Surrogate-model predictions

{"formula": "silicon", "case": "extra, interstitial H atom beside a H_Si substitution", "xc": "ML-predicted HSE06", "charge-conserving binding energy for H_Si(-1) + H_i(-1) → H_Si–H_i(-2) [eV]": 1.21}
{"formula": "4H-SiC", "case": "Sb_C-Cu_i complex", "xc": "ML-predicted HSE06", "binding energy in the neutral charge state [eV]": 1.35}
{"formula": "monoclinic HfO2", "case": "N on the O sublattice in the first coordination shell of an extra Fe atom between lattice sites", "xc": "estimated HSE06", "binding energy (positive if they attract) (N_O(-1) + Fe_i(+1) → N_O–Fe_i(0)) [eV]": 0.58}